Estimates, from a fitted model

compound | ML-estimated Debye temperature θ_D [K]
Cu4 Fe1 Lu1 290
Eu3 Mg12 Rh4 264
Co5 Se1 Zn1 333
Ca1 Cu2 Sb2 234
Ga1 Ni4 Yb1 323
In15 O24 Pd1 415
C1 Cu1 W3 376
Bi2 Cu1 La1 (P4/nmm) 183
ErCo2Ge2C 366
LaBiTe 198
Ti$_{3.85}$Mn$_{0.15}$P$_2$H$_5$O 541
CuH$_{16}$C$_6$I$_2$Br$_4$O 179
Br1 In1 Ta1 (Ima2) 166
Cd1 Eu1 Sn1 199
CaK$_{0.186}$Cu$_{1.674}$P$_2$ 354
Ge3 Mn1 Zr1 378